Machine-learning estimates for real and hypothetical materials (not calculations).

Fe(OIn)2·In2O (P1) by ML-r2SCAN => formation energy from the elements -1.04 eV/atom
CuY₅S₈ (#216), for T = 300 K by ML-r2SCAN => isotopically pure κ_ph 2.96 W/m·K
La₂WS₆ (#15) by ML-r2SCAN => modulus of rigidity 22.4 GPa
SiHf₂AgN (#123) by ML-r2SCAN => ω_p 4.06 eV
Nb₂SiTe₄ (#14), Sb substitutional on Te by ML-r2SCAN+rVV10 with HSE06 band edges (remark: further charges may be stable) => acceptor level (-/0) above E_v 0.06 eV
Al with Sn in solid solution (700 K) by ML-r2SCAN => free energy of solute segregation to grain boundaries -0.66 eV
Mn₃Ga₄ (#12) by ML-r2SCAN => formation energy from the elements -0.14 eV/atom
Co₇Si₁₂O₂₄Cl₁₄ (#147) by ML-r2SCAN+U => hole effective mass m_p* 11.1 mₑ
Sr0.5Pb0.5HfO3/K0.5Ag0.5TaO3 on PrScO3(001) by an ML model of a dielectric-dependent hybrid + SOC (remark: this method failed a lab check) => barrier height for electrons going from Sr₀.₅Pb₀.₅HfO₃ to K₀.₅Ag₀.₅TaO₃ -1.24 eV
OsRu on amorphous ZrO2 with 7 O/nm² between them by ML-r2SCAN (remark: a learned potential made the glass; this method failed a lab check) => effective work function of the metal on the dielectric 5.38 eV
La0.5Bi0.5InO3/LaGaO3 on CaTiO3(001) by an ML model of a dielectric-dependent hybrid + SOC (remark: this method failed a lab check) => barrier height for electrons going from La₀.₅Bi₀.₅InO₃ to LaGaO₃ 0.83 eV
Hf(0001)/WSi₂(110) interface by ML-r2SCAN+rVV10 (remark: this method failed a lab check) => ideal work of separation 4.49 J m-2
Li₉Sc₃As₂O₁₂ (#1), (101)-oriented surface by ML-r2SCAN+rVV10 => surface formation energy 0.86 J m-2
LiGd₂HS₃ (#71) by ML-r2SCAN => hole effective mass m_p* 0.75 mₑ
ZrNb(AsO₄)₃ (#161) by ML-r2SCAN => incompressibility 71 GPa
Fe3Sn on amorphous ZrO2 by ML-r2SCAN (remark: a learned potential made the glass; this method failed a lab check) => effective work function of the metal on the dielectric 4.41 eV
CsBaAs (F-43m) by ML-r2SCAN => formation energy from the elements -0.93 eV/atom
Eu₃(BO₃)₂ (#167), S substitutional on O, optimal growth conditions for forming the defect by ML-r2SCAN with HSE06 band edges (remark: further charges may be stable) => midgap formation energy 1.59 eV
V₃N₂ (#127) by ML-r2SCAN => ω_p 3.57 eV
CdZnAs₄ (#14), (10-1)-oriented surface by ML-r2SCAN => VBM depth below vacuum 4.78 eV
ZnFe3O(PO4)3 (P21/m), (10-1) surface, from the bulk band edges by ML-HSE06 => VBM depth below vacuum 8.46 eV
TiYHfOx glass (Ti:Y:Hf = 50:26:24) by ML-r2SCAN with HSE06's shift (remark: a learned potential made the glass; this method failed a lab check) => estimated Tauc gap energy E_T 4.29 eV
O dissolved in Co (hcp) at 650 K by ML-r2SCAN => free energy of solute segregation to grain boundaries -0.88 eV
BTiYOx glass (B:Ti:Y = 65:20:15) by ML-r2SCAN+rVV10 (remark: a learned potential made the glass) => elastic modulus (E) 70 GPa